Machine-learning estimates for possibly hypothetical materials:

| crystal | space group | functional | result |
|---|---|---|---|
| Zr2Fe5AsB2 | P4/mbm | ML-HSE06 | estimated band gap Eg 0.00 eV |
| ordered CoSi0.5Ge0.5(100) surface | Pmmm, no. 47 | ML-r2SCAN | E_vac − EF 4.83 eV |
| Pt2VGa | I4/mmm | ML-r2SCAN | ΔHf -0.64 eV atom⁻¹ |
| Sc8Sb | I4/mmm | ML-PBEsol | rigidity modulus 30.2 GPa |